Machine-learning estimates, not calculations

When trigonal GaPO4 (10-10) covered by rhombohedral PdCoO2 (0001) is calculated with ML-predicted r²SCAN+rVV10 (remark: this method failed a lab check: work of separation), the work of separation is 1.5 J/m².
When Imma Zn2SnO4(101) [spinel (111)] on Fm-3m ZrO2(111) is calculated with ML-predicted r²SCAN+rVV10, the work of separation is 0.9 J/m².
When SiC (110) [F-43m] covered by tetragonal MoSi2 (101) is calculated with ML-predicted r²SCAN+rVV10 (remark: this method failed a lab check: work of separation), the work of separation is 3.8 J/m².
When NiAl(110) on N-ended MoN(11−20) (δ-MoN structure) is calculated with ML-predicted r²SCAN+rVV10 (remark: this method has passed no lab check, and failed one on pairs that react), the work of separation is 1.6 J/m².
When antiferroelectric PbZrO3 (001) covered by CrB-type NiB (010) is calculated with ML-predicted r²SCAN+rVV10 (remark: this method failed a lab check: work of separation), the work of separation is 1.7 J/m².
We ran ML-predicted r²SCAN+rVV10 on P3112 V6C5(0001) on Pbcn V2C(010) and found that its work of separation is 5.8 J/m².
When monoclinic TaSe3 (10-1) covered by orthorhombic Fe3Al2Si4 (001) is calculated with ML-predicted r²SCAN+rVV10, the work of separation is 1.5 J/m².
When cubic ScPd3 (100) covered by cubic TiN (100) is calculated with ML-predicted r²SCAN+rVV10, the work of separation is 2.2 J/m².